{"compound": "Y4La3S8", "space_group": "C2/m", "method": "ML-DFT (r2SCAN)", "position of the reflectivity dip [nm]": 495}
{"compound": "Tl3Li2Ge5P5S20", "space_group": "P21", "method": "ML-r2SCAN+rVV10", "estimated Eg^dir (with SOC) [eV]": 2.43}